crystal & symmetry & case & theory & work function Φ [eV] \\
\hline
AgMnSnTe3 & P21/m & (001) surface & ML-r2SCAN+rVV10 & 4.97 \\